Machine-learning estimates.

Formula	Functional	Remark	Electron injection barrier [eV]
Fm-3m Ag(100) on top of P4/nmm NdOCl(001)	ML-r2SCAN+rVV10 with HSE06 band edges	this method failed a lab check; 4f levels left out	1.76
P6/mmm HfB2(10-11) on top of P-3m1 CaMg2Bi2(0001)	ML-r2SCAN+rVV10 with HSE06 band edges	this method failed a lab check	0.57
P6/mmm AlB2(0001) on top of P3_121 AlAsO4(10-12), fit 2	ML-r2SCAN+rVV10 with HSE06 band edges	this method failed a lab check	1.06
Fm-3m TbAs(100) on I4/mmm Ca2ZnN2(001)	ML-r2SCAN+rVV10 with HSE06 band edges	this method failed a lab check; 4f levels left out	0.85
Fm-3m ScS(100) on top of P4_2/nmc ZrO2(001)	ML-r2SCAN+rVV10 with HSE06 band edges	this method failed a lab check	0.64
Fm-3m Ir(100) on top of Pnma GdGaO3(100)	ML-r2SCAN+rVV10 with HSE06 band edges	this method failed a lab check; 4f levels left out	2.53
P6/mmm TaB2(10-11) on top of Pbca PtSe2(001)	ML-r2SCAN+rVV10 with HSE06 band edges	this method failed a lab check	0.44
Fm-3m Cu(111) on top of P-62m CaAgAs(10-10)	ML-r2SCAN+rVV10 with HSE06 band edges	this method failed a lab check	0.05
Cmcm Y3Ge4(001) on top of R-3m KTbS2(10-14)	ML-r2SCAN+rVV10 with HSE06 band edges	this method failed a lab check; 4f levels left out	0.58
Fm-3m Au(111) on top of Fm-3m NaCl(100)	ML-r2SCAN+rVV10 with HSE06 band edges	this method failed a lab check	3.57
I4_1/amd Mo2N(001) on top of Fm-3m Xe(111)	ML-r2SCAN+rVV10 with HSE06 band edges	this method failed a lab check	1.86
P-3m1 Ta2C(0001) on P21/c LaTaO4(100)	ML-r2SCAN+rVV10 with HSE06 band edges	this method failed a lab check	0.37
P4_2/mnm TaO2(100) on top of F-43m BP(100)	ML-r2SCAN+rVV10 with HSE06 band edges	this method failed a lab check	1.31
P63/mmc Pr(0001) on Fm-3m HfO2(111)	ML-r2SCAN+rVV10 with HSE06 band edges	this method failed a lab check; 4f levels left out	0.90
P6/mmm NbAu2(10-11) on R-3m CuInO2(01-12)	ML-r2SCAN+rVV10 with HSE06 band edges	this method failed a lab check	0.38
Pm-3m RuAl(110) on top of P-31m SrSb2O6(11-20)	ML-r2SCAN+rVV10 with HSE06 band edges	this method failed a lab check	0.83